Compound & Space group & Theory & Result \\
\hline
CdSnS2 & P63mc & ML-r²SCANh & electronic contribution to the dielectric constant 7.4 \\
Ac$_{2}$HgS$_{4}$ & No. 12 & ML-r²SCAN+rVV10 & hole mass 1.5 mₑ \\